# Values estimated by a neural network for real and hypothetical materials

formula  symmetry  theory  predicted bandgap energy [eV]
Na2HfTiSe6  P1  ML-DFT-HSE06  1.4